Machine-learning estimates, not calculations

1. LiTaO3 [R3c], As migration by the vacancy mechanism, rhombohedral, on O's site, paired with a vacancy of O, charge +3: ML-predicted HSE06 migration barrier 2.34 eV
2. bixbyite In2O3 [Ia-3], Zn on In's site next to interstitial N: estimated HSE06 (remark: shallow levels aren't counted) transition level above valence band (+1/0) 1.97 eV
3. β-gallium(III) oxide [No. 12], hydrogen interstitial paired with a lithium interstitial (Hᵢ–Liᵢ): ML-estimated HSE06 (remark: shallow levels aren't counted) transition level below conduction band (+2/0) 0.12 eV
4. cubic diamond (carbon), substitutional beryllium atom paired with a substitutional gallium atom (Be_C–Ga_C): ML-estimated HSE06 (remark: shallow levels aren't counted) transition level below conduction band (0/-1) 3.69 eV
5. wurtzite aluminum nitride [No. 186], lithium substituting for aluminum paired with interstitial aluminum (Li_Al–Alᵢ): ML-HSE06 binding energy (positive if they attract) (Li_Al(-2) + Al_i(+3) → Li_Al–Al_i(+1)) 5.05 eV
6. β-silicon carbide, germanium substituting for silicon paired with oxygen substituting for carbon (Ge_Si–O_C): ML-HSE06 binding energy (positive if they attract) (Ge_Si(0) + O_C(+1) → Ge_Si–O_C(+1)) 0.26 eV
7. HfZrO4 [Pc], Mg on Zr's site next to Si on Hf's site, an ordered alloy: ML-HSE06 binding energy (positive if they attract) (Fermi level at the host's own trapped hole's level) 0.74 eV
8. β-silicon nitride, carbon substituting for silicon paired with lithium substituting for silicon (C_Si–Li_Si): ML-HSE06 binding energy (positive if they attract) (Fermi level at the conduction band's bottom) -2.19 eV
9. monoclinic ZrO2 [P21/c], K on Zr's site next to P on O's site: ML-estimated HSE06 binding energy (positive if they attract) (K_Zr(-1) + P_O(+5) → K_Zr–P_O(+4)) 4.31 eV
10. zinc-blende SiGe [F-43m], Sc on Ge's site next to interstitial H, an ordered alloy: ML-estimated HSE06 binding energy (positive if they attract) (between neutral defects) 1.7 eV
11. low quartz (silica), lithium substituting for silicon paired with magnesium substituting for silicon (Li_Si–Mg_Si): estimated HSE06 binding energy (positive if they attract) (Li_Si(-1) + Mg_Si(-1) → Li_Si–Mg_Si(-2)) 1.75 eV
12. rutile tin dioxide, magnesium substituting for tin paired with selenium substituting for oxygen (Mg_Sn–Se_O): ML-predicted HSE06 binding energy (positive if they attract) (Mg_Sn(0) + Se_O(0) → Mg_Sn–Se_O(0)) 2.65 eV